Approximate values: calculated results with some random noise added.

According to approximate r²SCAN, the migration barrier along [0 0 1] for vanadium migration by the interstitial mechanism in Ga2O3 (C2/m, β-phase, charge +3, unpaired electrons: 2) (remark: In r2SCAN a form with the displaced host atom further from the guest, or the host further rearranged, lies up to 0.2 eV below the lowest compact form) equals 0.9 eV.
The value we adopt for the approximate HSE06 + SOC valence band offset (Si0.5Ge0.5 relative to Si0.84375Ge0.15625) of the Si1−xGex (x = 0.5)–Si1−xGex (x = 0.15625) heterointerface on Si0.5Ge0.5(001) is about 0.40 eV.
Here the valence band offset (InGaSb2 relative to SiO2) for amorphous SiO2/InGaSb2 (remark: a learned potential made the glass; this method failed its lab check) is given by approximate r²SCAN with hybrid band edges as about 5.1 eV.
In this work, the shift in the Schottky barrier for electrons for B for Si in plane 1 (site 2, with 1 Zr and 3 Si as neighbours) at a contact of amorphous Zr0.50Si0.50 on Si, sample 3 at the approximate r²SCAN (Ansatz, unrelaxed) level is 0.4 eV.
The predicted Gibbs free energy of grain boundary segregation for Ca in Pt at 850 K, using approximate r²SCAN, is about -0.99 eV.
Property: energy to transfer the dopant from the Si0.5Ge0.5 interior to the interface; system: Zn_Ge or Zn_Si at the Si0.5Ge0.5/Si(111) interface (0.65 x 10^14 cm^-2) (remark: the alloy is an ordered stand-in); approximate r²SCAN value: 0.07 eV.
With exchange and correlation described by approximate r²SCAN+rVV10 with HSE06 band edges, the conduction band offset (MoS2 relative to MoSi2N4) for the 2D heterostructure MoS2/MoSi2N4 is -0.42 eV.
Method: approximate r²SCAN+rVV10 with HSE06 band edges; property: conduction band offset (WSi2N4 relative to In2Se3-tet); structure: the 2D heterostructure WSi2N4/In2Se3-tet; value: about 1.24 eV.
According to approximate HSE06 + SOC, the conduction band offset (GaAs0.625P0.375 relative to Zn0.1875Mg0.8125S) for the ZnxMg1−xS (x = 0.1875)–GaAs1−xPx (x = 0.375) heterointerface on GaAs0.625P0.375(110) (remark: this method failed a lab check: barrier for electrons) equals -0.4 eV.
If you need the energy with respect to the main interfacial site when replacing Ge in the germanium interior for Tl substituting for Ge or Si at the Ge/Si(110) heterointerface (1.59 x 10^14 cm^-2), approximate r²SCAN gives about 0.0 eV.
Result for tellurium substituted for arsenic or phosphorus at the interface between In0.5Ga0.5P and the GaAs(001) substrate (1.56 x 10^14 cm^-2), approximate r²SCAN level, energy to transfer the dopant from the GaAs interior to the interface: 0.03 eV.
